Surrogate-model predictions

Q: What does estimated r2SCAN+rVV10 give for Fm-3m Rb2Te(111) on P2/c InTaO4(110)?
A: The interface separation energy is 0.83 J/m².

Task: estimate the estimated r2SCAN+rVV10 result for Fm-3m Ac(111) on Pm-3m ZrRh3(110).
Answer: interface separation energy 3.96 J/m²

Task: estimate the estimated r2SCAN+rVV10 result for Cmcm Pd3Te2 (010)/Fm-3m YSe (100).
Answer: interface separation energy 2.05 J/m²

Task: estimate the estimated r2SCAN+rVV10 result for F-43m BeS (110)/P42/mnm MgF2 (100).
Answer: interface separation energy 0.44 J/m²

Task: estimate the estimated r2SCAN+rVV10 result for P6/mmm LaCu2(10-10) on I-42m Cu2CdSiTe4(110) (remark: this method failed a lab check: work of separation).
Answer: interface separation energy 2.03 J/m²

Q: What does estimated r2SCAN+rVV10 give for P63/mmc PtSb(10-10) on Fm-3m ZrN(100)?
A: The interface separation energy is 1.44 J/m².

Task: estimate the estimated r2SCAN+rVV10 result for Fm-3m Ca (100)/P63/mmc La (0001).
Answer: interface separation energy 1.25 J/m²

Task: estimate the estimated r2SCAN+rVV10 result for P63/mmc Ru(0001) on P6/mmm La10Si8O3(10-10).
Answer: interface separation energy 3.42 J/m²

Task: estimate the estimated r2SCAN+rVV10 result for R-3m PdCoO2 (01-12)/F-43m LiAlGe (110) (remark: this method failed a lab check: work of separation).
Answer: interface separation energy 2.11 J/m²

Task: estimate the estimated r2SCAN+rVV10 result for F-43m BeSe (100)/P42/nmc ZrO2 (001).
Answer: interface separation energy 2 J/m²

Task: estimate the estimated r2SCAN+rVV10 result for Cmcm ZrSi2 (010)/Pm-3n W (110).
Answer: interface separation energy 4.65 J/m²

Q: What does estimated r2SCAN+rVV10 give for I-42d AgGaS2 (101)/Pm-3m BaSnO3 (110)?
A: The interface separation energy is 1.06 J/m².

Task: estimate the estimated r2SCAN+rVV10 result for a film of Ga (010) on WB (112) (remark: this method has passed no lab check, and failed one on pairs that react).
Answer: work of interfacial separation per unit area 2.5 J/m²

Task: estimate the estimated r2SCAN+rVV10 result for Pnma NiGe (011)/P4/mmm CuAu (101).
Answer: interface separation energy 2.2 J/m²

Q: What does estimated r2SCAN+rVV10 give for Cmcm HfGe2 (010)/Cmcm La3TaO7 (100) (remark: this method failed a lab check: work of separation)?
A: The interface separation energy is 1.03 J/m².

Task: estimate the estimated r2SCAN+rVV10 result for Pnma LaGaO3 (100)/P21/c LaTaO4 (100).
Answer: interface separation energy 1.58 J/m²